{"compound": "NaGaP2S6", "space_group": "Fdd2", "method": "ML-r2SCAN+rVV10", "ΔE to next CB [eV]": 0.2}
{"compound": "NaAlBr4(100) surface", "space_group": "Pnma", "system": "from the bulk band edges", "method": "ML-r2SCAN+rVV10", "electron affinity χ [eV]": 2.5}
{"compound": "ZrTa2Ni12Ag2", "space_group": "P4/mmm", "method": "ML-r2SCAN", "spectral extent of optical hyperbolicity [eV]": 0.00}
{"compound": "BaCuGe2O6", "space_group": "C2/c", "method": "ML-r2SCAN and HSE06", "maximum polar LO phonon wavenumber [cm-1]": 875}
{"compound": "Tb4P3", "space_group": "R-3m", "method": "ML-r2SCAN", "visible light transmittance of a 10 nm film [%]": 53}
{"compound": "Rb2TlCa2Cl7", "space_group": "R3m", "method": "ML-r2SCAN+rVV10", "mh* (ab plane) [m_e]": 4}
{"compound": "K3Ca8Hg", "space_group": "R-3m", "method": "ML-r2SCAN", "total magnetic moment per atom [μ_B/atom]": 0.01}
{"compound": "Sc3Pd2CuZn3", "space_group": "P-62m", "method": "ML-r2SCAN", "predicted Eg^SOC [eV]": 0.0}
{"compound": "Pr3Zn2Si4Ge2Ru", "space_group": "P2_1/m", "method": "ML-r2SCAN", "figure of merit ρ0λ [×10⁻¹⁶ Ω m²]": 27}
{"compound": "Ca2PbBr6", "space_group": "I-4", "method": "ML-r2SCAN+rVV10 shifted to the HSE06 gap", "long-wavelength limit of the optical refractive index n∞": 2.0}
{"compound": "GaAsP (P fraction 0.125)/In0.125Al0.875As0.6875P0.3125 grown on AlAs0.4375P0.5625(001)", "method": "ML-HSE06+SOC", "predicted energy gap of In0.125Al0.875As0.6875P0.3125 [eV]": 1.8}
{"compound": "Sr2MgWO6", "space_group": "I4/m", "system": "substitutional Li on the Sr site (LiSr), Δμ at the growth limit of lowest defect ΔHf", "method": "ML-r2SCAN with HSE06 band edges", "remark": "further charges may be stable", "defect formation energy at the valence band maximum (q = +2) [eV]": 1.0}
{"compound": "CaMgSi2P4", "space_group": "I-4", "method": "ML-r2SCAN", "B [GPa]": 63}
{"compound": "Cs2NaKV2O7", "space_group": "C2/m", "method": "ML-r2SCAN", "ΔE to next CB [eV]": 0.0}
{"compound": "HfZrVPt", "space_group": "F-43m", "method": "ML-r2SCAN", "imaginary part of the dielectric function at 633 nm": 24}
{"compound": "CsVMoF6", "space_group": "Imma", "method": "ML-r2SCAN+U shifted to the HSE06 gap", "V-number": 26}
{"compound": "La4N2O3", "space_group": "Pnnm", "system": "at a temperature of 300 K", "method": "ML-r2SCAN", "thermal diffusivity of the lattice [mm²/s]": 2.0}
{"compound": "Sc4RuIr2Sn", "space_group": "R-3m", "method": "ML-r2SCAN", "visible light transmittance of a 10 nm film [%]": 40}
{"compound": "Tl4SiSe4", "space_group": "Cc", "method": "ML-HSEsol, of the electrons alone, at long wavelengths", "birefringence magnitude": 0.14}
{"compound": "La3NdO3N2", "space_group": "Pnma", "system": "at 300 K", "method": "ML-r2SCAN", "phonon frequency below which 90% of the heat is carried [cm-1]": 204}
{"compound": "AgScTiO4", "space_group": "Imma", "method": "ML-r2SCAN", "average sound velocity [km/s]": 3.2}
{"compound": "Rb3Na2GaMo4O16", "space_group": "P2", "method": "ML-r2SCAN+SOC", "conduction-band spin splitting [meV]": 0}
{"compound": "MnGeBrCl3F", "space_group": "P-1", "method": "ML-r2SCAN+U+rVV10 shifted to the HSE06 gap", "absorption coefficient at 589 nm from direct transitions [per μm]": 0}
{"compound": "Zn2FeO4", "space_group": "Fd-3m", "method": "ML-r2SCAN", "ρ_calc [g/cm^3]": 5.6}